According to ML-r2SCAN+rVV10, a MoC(10-10)/MnNi(110) (P4/mmm) stack, coincidence cell 2 (remark: this method failed a lab check) has a work of separation of 4.73 J/m².

According to ML-r2SCAN+rVV10, a MgV<sub>2</sub>O<sub>6</sub>(001)/InSe(0001) (P6<sub>3</sub>/mmc) stack (remark: this method failed a lab check) has a work of separation of 0.24 J/m².

At the ML-r2SCAN+rVV10 level, a CaMoO<sub>4</sub>(001)/ScRh<sub>3</sub>(110) stack (remark: this method failed a lab check) shows a work of separation of 1.75 J/m².

At the ML-r2SCAN+rVV10 level, a CoAl(111)/InTaO<sub>4</sub>(010) stack (remark: this method failed a lab check) shows a work of separation of 2.25 J/m².